Properties predicted by machine learning for real and hypothetical materials (not simulated directly)

| Compound | Symmetry | Case | Method | Remark | Transition level above valence band (+1/0) [eV] |
|---|---|---|---|---|---|
| 2H ε-gallium monoselenide | - | Br substituting for Se (Br_Se) | ML-r2SCAN+rVV10 with HSE06 band edges | further charges may be stable | 1.24 |
| BiAsO4 | Pbcn | As on Bi's site | ML-DD-RSH-CAM | further charges may be stable | 1.46 |
| TaScBa₂O₆ | Fm3̄m, #225 | O vacancy (V_O) | ML-HSE | further charges may be stable | 4.20 |
| AlIn₂N₃ | Cmc2₁, #36 | Sn substituting for In (Sn_In) | ML-r2SCAN with HSE06 band edges | further charges may be stable | 2.04 |
| Mg₂CuAsSe₂ | Pm, #6 | antisite Se on the As sublattice (Se_As) | ML-r2SCAN with HSE06 band edges | further charges may be stable | 0.56 |
| K2Pt(CN)6 | P-31m | Ti on Pt's site | ML-r2SCAN with HSE06 band edges | further charges may be stable | 1.99 |
| BiCuO₂ | R3̄m, #166 | antisite Bi on the Cu sublattice (Bi_Cu) | ML-r2SCAN with HSE06 band edges | further charges may be stable | 1.55 |
| BeY₂Te₄ | Pnma, #62 | Ba substituting for Be (Ba_Be) | ML-HSE | further charges may be stable | 0.01 |
| AgVO₃ (silver vanadium trioxide) | Cm, #8 | Sr substituting for Ag (Sr_Ag) | ML-HSE | further charges may be stable | 2.12 |
| CaSr₂P₂ | Ibam, #72 | Eu substituting for Ca (Eu_Ca) | ML-HSE | further charges may be stable | 0.23 |
| Y3NbO7 | P-1 | H on O's site | ML-r2SCAN with HSE06 band edges | further charges may be stable | 3.61 |
| RuPSe | P2₁/c, #14 | F substituting for Se (F_Se) | ML-DD-RSH-CAM | further charges may be stable | 0.15 |
| ordered GaAs₀.₈₇₅P₀.₁₂₅ | F4̄3m, #216 | O substituting for As (O_As) | ML-r2SCAN with HSE06 band edges | further charges may be stable | 0.93 |
| Te (tellurium) | P3₁21, #152 | F substitutional (F_Te) | ML-HSE | further charges may be stable | 0.20 |
| BeS (beryllium monosulfide) | F4̄3m, #216 | S self-interstitial (Sᵢ) | ML-HSE | further charges may be stable | 0.70 |
| AlLiAs₂S₆ | Fdd2, #43 | Br substituting for S (Br_S) | ML-HSE | further charges may be stable | 1.66 |